Ni2Ge on an AlGaN2(000-1) substrate / ML-DFT (r2SCAN) / specific interface energy γ_i: 2.14 J/m²
Sc3PrO6 (Ia-3, No. 206) / ML-DFT (r2SCAN) / shear modulus: 68 GPa